Estimates, from a fitted model

For each compound: ML-estimated longitudinal sound speed [km·s⁻¹]; ML-estimated bulk modulus [gigapascals]; ML-estimated mean atomic volume [Å³ per atom]
Ni₄Sb₇.₁Sn₄.₉, 4.25 83 23
FeZrSb, 5.1 118 18.6
Sr2Mn5GeP6, 5.1 62 19.5
Al₂Mg₃Te₃O₁₂, 5.5 76 12.7
V₂Se, 5.1 108 15.2
HoCuSeO, 4.18 95 16.3
GaNaRb₂Sb₂, 2.89 20.4 35
FeWP, 6.1 263 12.2
Zn₂SiLi₂O₅, 6.4 98 10.8
BeNaP, 6.9 48.5 17.2
Si₂CS, 6.7 48.8 15.5
Mn₀.₉Ni₀.₁, 5.3 102 12.8
K₈Zn₅.₃₉Cu₁₂.₆₁Sb₂₈, 3.34 41.8 27
GaGeSe₃, 3.32 40.4 24
STeZr (Pnma, No. 62), 3.53 35.6 26
Fe0.37Ni2.63P, 5.8 198 11.1